Estimated by a model fitted to DFT

[ML-estimated r2SCAN+rVV10] In4Te3 (010) [Pnnm] covered by MgAu (110) [Pm-3m] (remark: this method failed a lab check: work of separation): separation work = 0.45 J/m2
[ML-estimated r2SCAN+rVV10] BAsO4 (100) [I-4] covered by PdGe (111) [Pnma] (remark: this method failed a lab check: work of separation): separation work = 0.64 J/m2